Rough figures, taken from calculations and perturbed at random

4H-SiC, Ti<sub>Si</sub> | approximate HSE | acceptor ionization energy (0/-): 3.19 eV
low quartz (SiO<sub>2</sub>), S<sub>O</sub>-S<sub>O</sub> pair | approximate HSE (remark: at or just beyond a band edge in HSE06) | acceptor ionization energy (0/-): 8.06 eV
anatase TiO<sub>2</sub>, H<sub>i</sub>-Mg<sub>Ti</sub> pair | approximate HSE (remark: the host may rearrange around Mg_Ti–H_i(+2); the host may rearrange around Mg_Ti–H_i(+1)) | (2+/+) thermodynamic transition level above the valence band edge: 0.26 eV
β-Ga2O3 in C2/m, Sn on Ga's site next to Zn on Ga's site | approximate HSE | (2+/+) thermodynamic transition level above the valence band edge: 0.39 eV
theta-Al<sub>2</sub>O<sub>3</sub> in C2/m, H<sub>i</sub>-Hf<sub>Al</sub> pair | approximate HSE | acceptor ionization energy (0/-): 6.17 eV
monoclinic HfZrO<sub>4</sub> in Pc, Va<sub>O</sub>-La<sub>Hf</sub> pair, ordered alloy phase | approximate HSE | (2+/+) thermodynamic transition level above the valence band edge: 0.6 eV
α-GaN, Mn<sub>Ga</sub>-Cd<sub>Ga</sub> pair | approximate HSE | (+/0) thermodynamic transition level above the valence band edge: 0.58 eV